Q: What does ML-r2SCAN+rVV10 give for Re(0001) on LiYF4(101) (scheelite type) (remark: this method failed a lab check)?
A: The work of separation is 0.54 J/m².

Q: What does ML-r2SCAN+rVV10 give for Ir(111) on C-terminated W2C(110) (ζ-Fe2N type) (remark: this method failed a lab check)?
A: The work of separation is 3.95 J/m².